Estimated by a model fitted to DFT

Q: What does estimated r2SCAN+rVV10 give for P4/mmm BaNb4O6(100) on R-3m RbLuSe2(10-11) (remark: this method failed a lab check: work of separation)?
A: The interfacial work of separation is 1.08 J m-2.